These calculated values have been blurred a little, so none is exact

formula; symmetry; system; theory; remark; result
4H-SiC; P63mc; Ga on Si's site next to Si on C's site; approximate HSE06; "Ga_Si–Si_C(+5) can rearrange into a lower defect; Ga_Si–Si_C(+5) may not be converged; Ga_Si–Si_C(+1) can rearrange into a lower defect; Ga_Si–Si_C can rearrange into a lower defect"; +5/+1 thermodynamic level (from VBM) -0.32 eV
o-HfO2; Pca21; C on O's site next to Si on Hf's site; approximate HSE06; -; binding energy when E_F lies at mid-gap 2.95 eV